## KZr2Te4AuBr8 in P-1, No. 2
ML-HSE results
predicted bandgap energy: 1.50 eV

## K2As3InSe6 in C2/m, No. 12, neutral selenium-site vacancy, Se-rich
ML-r²SCAN results
ΔE_f: 1.50 eV

## YBa3GeSi3 in Pmma, No. 51
ML-r²SCAN results
bulk modulus K: 42.6 GPa

## Np2Bi2TeS in P4mm
ML-HSE results
predicted bandgap energy: 0.00 eV

## Ca3Sn2 in P4_32_12, No. 96, (102) face
ML-r2SCAN+rVV10 results
VBM depth below vacuum: 3.09 eV

## scandium in Im-3m, No. 229, isolated Ti solute atom
ML-r²SCAN results
enthalpy of dissolution of the solute from its elemental form: 0.55 eV

## monoclinic Mg3P2O8(011)/orthorhombic FeAl6(001) interface
ML-r2SCAN+rVV10 results
remark: this method failed a lab check
ideal work of separation (W_sep): 0.71 J m⁻²

## 1L MoSi2N4 contacted by Sn(100)
ML-r2SCAN+rVV10 with HSE06 band edges results
remark: this method failed a lab check
electron barrier height: 0.44 eV

## Pt3Sn on In2AsP(110)
ML-r²SCAN results
energy per unit interface area: 0.16 J m⁻²

## AgMg(110)/lithiophosphate-type Li3PO4(110) interface
ML-r2SCAN+rVV10 results
remark: this method failed a lab check
separation work: 0.46 J m⁻²

## 1L BiOI contacted by TaSe2
ML-r2SCAN+rVV10 results
energy per unit area to separate the interface into unrelaxed slabs: 0.24 J m⁻²

## Ti4C in R3m, No. 160, (10-11) face
ML-r²SCAN results
WF: 3.71 eV

## GeP4H10F6 in P2_1/c, No. 14
ML-r2SCAN+rVV10 results
electron effective mass m*: 1.71 m0

## Li2PdF6 in C2/m, No. 12
ML-r²SCAN results
static ε_r: 6.20

## Ca2InBi3S8 in Ima2, at 300 K
ML-r2SCAN+rVV10 results
κ_L (isotopically pure): 0.99 W/m·K

## CsKAgNbS4 in C2/c, No. 15, niobium-site tungsten
ML-r2SCAN with HSE06 band edges results
remark: further charges may be stable
charge-state transition level (+1/0) referenced to the VBM: 1.80 eV

## amorphous Zn66Ge13Ga12In9 oxide
ML-r2SCAN+rVV10 results
remark: a learned potential made the glass
elastic modulus (E): 92 GPa

## Al2GeS4 in I-43m
ML-r²SCAN results
effective mass (holes): 2.32 m0

## tetragonal CdSiAs2(101) contacted by monoclinic Cu6Sn5(001)
ML-r2SCAN+rVV10 with HSE06 band edges results
remark: this method failed a lab check
electron barrier height: 0.84 eV

## cubic SrTiO3(100)/Sr4Al6O13(100) [I-43m] interface
ML-r2SCAN+rVV10 with HSE06 band edges results
barrier height for holes going from SrTiO3 to Sr4Al6O13: 0.50 eV

## Fr2Hf4NpBr22 in Fmm2
ML-r2SCAN+rVV10 results
shear modulus G: 6.8 GPa

## PdGe in contact with ZnO(000-1)
ML-r²SCAN results
energy per unit interface area: 1.30 J m⁻²

## TlAuO2 in R-3m, No. 166
ML-r²SCAN results
predicted bandgap energy: 0.00 eV

## TmTi12GaIr2Pt4 in Fm-3
ML-r²SCAN results
bulk modulus K: 167 GPa